# ML estimates for materials that may not exist (not calculations)

We ran ML-r²SCAN+rVV10 on calcium hexafluoroarsenate (space group #1) and found that its energy of cohesion is 3.98 eV/atom. We ran ML-DFT-r2SCAN on Cu2Mg7Ti9N18 (space group #12) and found that its energy of cohesion is 5.49 eV/atom. When CoPd3 (space group #166) is calculated with ML-DFT-r2SCAN, the energy of cohesion is 4.26 eV/atom. When Hf2TlSbP2O12 (space group C2/m) is calculated with ML-DFT-r2SCAN, the energy of cohesion is 5.90 eV/atom. We ran ML-r²SCAN+rVV10 on Zr3O5(O2) (space group #71) and found that its energy of cohesion is 7.11 eV/atom. We ran ML-DFT-r2SCAN on BeGa2Fe2Ir (space group #2) and found that its energy of cohesion is 4.51 eV/atom. We ran ML-DFT-r2SCAN on KLiBe2N2 (space group P-3m1) and found that its energy of cohesion is 4.06 eV/atom. When Li2BaSnSe4 (space group I-42m) is calculated with ML-r²SCAN+rVV10, the energy of cohesion is 3.84 eV/atom. When Ge18RuPtO40 (space group #82) is calculated with ML-DFT-r2SCAN, the energy of cohesion is 4.88 eV/atom. We ran ML-DFT-r2SCAN on YAuSn4 (space group Cmcm) and found that its energy of cohesion is 3.68 eV/atom. When Ge31Zr (space group Pm-3m) is calculated with ML-DFT-r2SCAN, the energy of cohesion is 3.87 eV/atom. We ran ML-DFT-r2SCAN on La3Y2MnPt6 (space group #12) and found that its energy of cohesion is 5.94 eV/atom. We ran ML-DFT-r2SCAN on RhPdAl2Si2 (space group #115) and found that its energy of cohesion is 4.93 eV/atom. When ordered Ba0.5Sr0.5Tl4Te7 (space group #5) is calculated with ML-r²SCAN+rVV10, the energy of cohesion is 2.89 eV/atom. When Zr3Fe3SiP2 (space group #189) is calculated with ML-DFT-r2SCAN, the energy of cohesion is 5.65 eV/atom. When WMn3B4 (space group #6) is calculated with ML-DFT-r2SCAN, the energy of cohesion is 5.75 eV/atom. We ran ML-r²SCAN+rVV10 on Sb3Ru2WO13 (space group I41md) and found that its energy of cohesion is 5.05 eV/atom. When HfZr2Ga9 (space group #123) is calculated with ML-DFT-r2SCAN, the energy of cohesion is 4.07 eV/atom. We ran ML-DFT-r2SCAN on SrAu4Al (space group #216) and found that its energy of cohesion is 3.59 eV/atom. We ran ML-DFT-r2SCAN on Sr15Y9Pd4Au8 (space group #2) and found that its energy of cohesion is 3.55 eV/atom. We ran ML-DFT-r2SCAN on Mo5Ir (space group #65) and found that its energy of cohesion is 5.96 eV/atom. When Sc2B6Pd3Rh5 (space group P-1) is calculated with ML-DFT-r2SCAN, the energy of cohesion is 5.86 eV/atom. We ran ML-DFT-r2SCAN on Mg2Ir5Si3 (space group Cmc21) and found that its energy of cohesion is 5.95 eV/atom. When Na2TaSbO6 (space group #225) is calculated with ML-DFT-r2SCAN, the energy of cohesion is 5.27 eV/atom. When CeCoGe3 (space group #107) is calculated with ML-DFT-r2SCAN, the energy of cohesion is 4.62 eV/atom. We ran ML-DFT-r2SCAN on VOsBe2 (space group #139) and found that its energy of cohesion is 5.24 eV/atom. When Sc5Fe4Zn (space group #123) is calculated with ML-DFT-r2SCAN, the energy of cohesion is 4.05 eV/atom. When Ba2Pd4Zn3Ga (space group #115) is calculated with ML-DFT-r2SCAN, the energy of cohesion is 3.33 eV/atom. We ran ML-DFT-r2SCAN on Y(OH)2F (space group #11) and found that its energy of cohesion is 5.19 eV/atom. When Mg2Sb2O7 (space group #74) is calculated with ML-r²SCAN+rVV10, the energy of cohesion is 4.79 eV/atom. When Ac4N3Cl (space group #156) is calculated with ML-r²SCAN+rVV10, the energy of cohesion is 5.41 eV/atom. When zirconium chloronitride (space group #59) is calculated with ML-DFT-r2SCAN, the energy of cohesion is 6.05 eV/atom.